ML estimates (not simulated directly)

When tetragonal MnNi₂Rh in P4/mmm is calculated with ML-DFT (r2SCAN), the free-carrier plasma frequency is 5.56 eV.
When tetragonal NpNi₂Sb₂ in I4/mmm is calculated with ML-DFT (r2SCAN), the free-carrier plasma frequency is 3.26 eV.
We ran ML-r2SCAN+rVV10 on monoclinic La₅ScSb₆ in C2/m and found that its free-carrier plasma frequency is 1.28 eV.
When tetragonal MnFe₁₂As₃ in P4/mmm is calculated with ML-DFT (r2SCAN), the free-carrier plasma frequency is 3.62 eV.
When rhombohedral Pt₅Co₃ in R3̄m is calculated with ML-DFT (r2SCAN), the free-carrier plasma frequency is 6.26 eV.
When hexagonal Y₂Cr₃Hf in P6₃/mmc is calculated with ML-DFT (r2SCAN), the free-carrier plasma frequency is 1.89 eV.
When orthorhombic Cs₄AuF in Cmcm is calculated with ML-r2SCAN+rVV10, the free-carrier plasma frequency is 1.60 eV.
We ran ML-DFT (r2SCAN) on monoclinic LaHfTi₂P₄ in P2/m and found that its free-carrier plasma frequency is 3.91 eV.
When rhombohedral Li₂PdPt₂ in R3̄m is calculated with ML-DFT (r2SCAN), the Drude plasma frequency calculated with r2SCAN is 5.80 eV.
We ran ML-DFT (r2SCAN) on orthorhombic Pd₈PtIn₂ in Pca2₁ and found that its free-carrier plasma frequency is 3.31 eV.
We ran ML-DFT (r2SCAN) on orthorhombic LaPt₅Ge₂ in Immm and found that its free-carrier plasma frequency is 3.59 eV.
We ran ML-r2SCAN, from the Fermi surface on monoclinic Ti₂Mn₄Ga₃ in C2/m and found that its mean free-carrier plasma frequency ωpl is 2.27 eV.
We ran ML-DFT (r2SCAN) on cubic TaZn₃ in Pm3̄m and found that its free-carrier plasma frequency is 4.89 eV.
We ran ML-DFT (r2SCAN) on rhombohedral BaAg₄As₂ in R3̄m and found that its free-carrier plasma frequency is 1.50 eV.
We ran ML-DFT (r2SCAN) on GdZnIn in P63/mmc and found that its free-carrier plasma frequency is 3.89 eV.
We ran ML-DFT (r2SCAN) on monoclinic Si₄Pb₂CN in P2/m and found that its free-carrier plasma frequency is 4.35 eV.
When DySrRh4Sn2 in P-6m2 is calculated with ML-DFT (r2SCAN), the free-carrier plasma frequency is 4.12 eV.
When triclinic V₃MoIn in P1̄ is calculated with ML-DFT (r2SCAN), the free-carrier plasma frequency is 1.94 eV.
We ran ML-DFT (r2SCAN) on cubic MoOsZn₄ in F4̄3m and found that its free-carrier plasma frequency is 3.01 eV.
When Hf2Zn2Ni15Bi8Rh2 in P3m1 is calculated with ML-DFT (r2SCAN), the free-carrier plasma frequency is 2.78 eV.
We ran ML-DFT (r2SCAN) on Ta2WGe in P4/mmm and found that its free-carrier plasma frequency is 4.05 eV.
When Y2Cu3As4 in P-6m2 is calculated with ML-r2SCAN+rVV10, the free-carrier plasma frequency is 3.86 eV.
When orthorhombic ScPd₉Zn₂ in Cmc2₁ is calculated with ML-DFT (r2SCAN), the free-carrier plasma frequency is 3.63 eV.
When SnScTe2 in P-6m2 is calculated with ML-r2SCAN+rVV10, the free-carrier plasma frequency is 3.63 eV.